Machine-learning estimates, not calculations

{"formula": "orthorhombic SrSi6N8(110) on trigonal MgCl2(0001)", "xc": "ML-predicted r2SCAN+rVV10", "work of separation per unit area [J m-2]": 0.15}
{"formula": "rhombohedral Y6WO12(10-11) on trigonal BaMg2Bi2(0001)", "xc": "ML-predicted r2SCAN+rVV10", "work of separation per unit area [J m-2]": 1.78}
{"formula": "tetragonal In(110) on cubic ErMg(110)", "xc": "ML-predicted r2SCAN+rVV10", "work of separation per unit area [J m-2]": 2.01}
{"formula": "W(100) (Im-3m) on cubic CsBr(110)", "xc": "ML-predicted r2SCAN+rVV10", "remark": "this method failed a lab check: work of separation", "work of separation per unit area [J m-2]": 0.58}